Estimates from a network trained on simulations

formula; space group; system; functional; remark; result
rhombohedral GeSnTe2 (0001) surface; #166; from the bulk band edges; ML-r2SCAN+rVV10; -; ionization energy 3.95 eV
orthorhombic Ag6SY5 (001) surface; #36; -; ML-r2SCAN+rVV10; -; surface energy 1.20 J/m²
CaSnO3(01-12) [R-3]/Sr2PdO3(001) [Immm] stack; -; -; ML-r2SCAN+rVV10; this method failed a lab check; work of separation 1.25 J/m²
orthorhombic Ca2Ge4S21V6; #63; -; ML-r2SCAN+U and HSE06; -; static dielectric constant 11.7
SiO2(100) [I-42d] grown on PbTiO3(100) [P4mm]; -; -; ML-r2SCAN+rVV10 with HSE06 band edges; -; valence offset (film less substrate) -2.33 eV
Ti4Ta3N8; P4332; -; ML-DFT-r2SCAN; -; formation energy -1.60 eV per atom
cubic AlLuS3; #212; -; ML-r2SCAN and r2SCAN+rVV10; -; electronic permittivity 5.45
monoclinic IrSbSe; #6; -; ML-r2SCAN+rVV10; without LO-TO splitting; highest zone-center phonon 245 cm⁻¹